{"formula": "AgCd2InS4", "sg": "I-42m, #121", "case": "Pd_Cd defect", "xc": "ML-r2SCAN+rVV10 with HSE06 band edges", "remark": "further charges may be stable", "transition level above valence band (+1/0) [eV]": 0.4}
{"formula": "In2O(PO4)", "sg": "P-1", "case": "P vacancy", "xc": "ML-r2SCAN with HSE06 band edges", "remark": "further charges may be stable", "transition level above valence band (+1/0) [eV]": 1.1}
{"formula": "MgCN2 (magnesium cyanamide)", "sg": "P63/mmc, #194", "case": "O_N defect", "xc": "ML-r2SCAN with HSE06 band edges", "remark": "further charges may be stable", "transition level above valence band (+1/0) [eV]": 3.0}
{"formula": "Sr2MgAs2", "sg": "Cmc21, #36", "case": "S_As defect", "xc": "ML-r2SCAN+rVV10 with HSE06 band edges", "remark": "further charges may be stable", "transition level above valence band (+1/0) [eV]": 1.8}
{"formula": "ordered Hg0.5Cd0.5S", "sg": "Pmn21, #31", "case": "Nd_Hg defect", "xc": "ML-HSE06 hybrid DFT", "remark": "further charges may be stable; 4f levels left out", "transition level above valence band (+1/0) [eV]": 1.2}
{"formula": "ordered CaSe0.2Te0.8", "sg": "C2/m, #12", "case": "Vac_Se defect", "xc": "ML-HSE06 hybrid DFT", "remark": "further charges may be stable", "transition level above valence band (+1/0) [eV]": 1.9}
{"formula": "CaLa2O4", "sg": "C2/m, #12", "case": "Mn_Ca defect", "xc": "ML-r2SCAN with HSE06 band edges", "remark": "further charges may be stable", "transition level above valence band (+1/0) [eV]": 2.4}
{"formula": "CdZnAs4", "sg": "Pc", "case": "As on Zn's site", "xc": "ML-r2SCAN+rVV10 with HSE06 band edges", "remark": "further charges may be stable", "transition level above valence band (+1/0) [eV]": 0.8}
{"formula": "cation-ordered orthorhombic zinc titanium nitride", "case": "N_i defect", "xc": "ML-r2SCAN with HSE06 band edges", "remark": "further charges may be stable", "transition level above valence band (+1/0) [eV]": 1.3}
{"formula": "YPd2S4", "sg": "P21/m", "case": "F on S's site", "xc": "ML-HSE06 hybrid DFT", "remark": "further charges may be stable", "transition level above valence band (+1/0) [eV]": 0.6}
{"formula": "Cu2ZnSnTeSe3", "sg": "Cm, #8", "case": "In_Cu defect", "xc": "ML-r2SCAN+rVV10 with HSE06 band edges", "remark": "further charges may be stable", "transition level above valence band (+1/0) [eV]": 0.5}
{"formula": "ZnAs2 (zinc diarsenide)", "sg": "I4122, #98", "case": "C_As defect", "xc": "ML-r2SCAN with HSE06 band edges", "remark": "further charges may be stable", "transition level above valence band (+1/0) [eV]": 0.2}
{"formula": "Ho(OH)2Cl", "sg": "P21/m, #11", "case": "Vac_O defect", "xc": "ML-r2SCAN with HSE06 band edges", "remark": "further charges may be stable; 4f levels left out", "transition level above valence band (+1/0) [eV]": 3.0}
{"formula": "Sr2YSbO6", "sg": "P21/c, #14", "case": "Y_Sr defect", "xc": "ML-DD-RSH-CAM", "remark": "further charges may be stable", "transition level above valence band (+1/0) [eV]": 6.3}
{"formula": "CaH2", "sg": "Pnma", "case": "Gd on Ca's site", "xc": "ML-r2SCAN with HSE06 band edges", "remark": "further charges may be stable; 4f levels left out", "transition level above valence band (+1/0) [eV]": 3.8}
{"formula": "cubic inverse perovskite Ca3SiO", "case": "Vac_Si defect", "xc": "ML-r2SCAN with HSE06 band edges", "remark": "further charges may be stable", "transition level above valence band (+1/0) [eV]": 0.4}
{"formula": "SiO2 (silica)", "sg": "P3221, #154", "case": "N_O defect", "xc": "ML-r2SCAN meta-GGA", "remark": "further charges may be stable", "transition level above valence band (+1/0) [eV]": 1.2}
{"formula": "GeSi2As", "sg": "P-3m1, #164", "case": "Si_As defect", "xc": "ML-r2SCAN with HSE06 band edges", "remark": "further charges may be stable", "transition level above valence band (+1/0) [eV]": 0.0}
{"formula": "Cu2HgIn2S5", "sg": "Cm, #8", "case": "Cl_S defect", "xc": "ML-HSE06 hybrid DFT", "remark": "further charges may be stable", "transition level above valence band (+1/0) [eV]": 0.7}
{"formula": "Lu2O2(O2)", "sg": "C2/m, #12", "case": "Ca_O defect", "xc": "ML-r2SCAN with HSE06 band edges", "remark": "further charges may be stable", "transition level above valence band (+1/0) [eV]": 2.7}
{"formula": "sinoite (disilicon dinitride oxide)", "case": "P_Si defect", "xc": "ML-PBE0", "remark": "further charges may be stable", "transition level above valence band (+1/0) [eV]": 5.4}
{"formula": "CuC2N3 (copper(I) dicyanamide)", "sg": "Cmcm, #63", "case": "Mg_Cu defect", "xc": "ML-r2SCAN+rVV10 with HSE06 band edges", "remark": "further charges may be stable", "transition level above valence band (+1/0) [eV]": 3.0}
{"formula": "Sr4Pb3Cu2S8", "sg": "C2/m, #12", "case": "H_i defect", "xc": "ML-HSE06 hybrid DFT", "remark": "further charges may be stable", "transition level above valence band (+1/0) [eV]": 1.2}
{"formula": "Y4Si2O7S3", "sg": "I41/amd, #141", "case": "Zr_Y defect", "xc": "ML-r2SCAN with HSE06 band edges", "remark": "further charges may be stable", "transition level above valence band (+1/0) [eV]": 2.7}